Compound & Space group & Theory & ΔE$_{f}$ [eV/atom] \\
\hline
Zr$_{2}$Sc$_{4}$Ge$_{5}$ & C2/m & ML-r2SCAN meta-GGA & -0.89 \\
Sn3Ir2Se3 & R-3 & ML-r2SCAN meta-GGA & -0.53 \\
Rb2NaZn2H5C4O14 & P21/c & ML-r2SCAN+rVV10 & -1.58 \\
Co$_{4}$Y$_{2}$BaO$_{8}$ & I$\bar{4}$ & ML-r2SCAN meta-GGA & -2.23 \\
Y7Al4Pt8 & Pmm2 & ML-r2SCAN meta-GGA & -1.22 \\
PdK$_{2}$SrF$_{6}$ & P2$_{1}$/c & ML-r2SCAN meta-GGA & -2.88 \\
CoPd$_{4}$Ga$_{5}$ & Pmmm & ML-r2SCAN meta-GGA & -0.46 \\
Ag$_{24}$SbO$_{32}$P$_{7}$ & I23 & ML-r2SCANh & -1.16 \\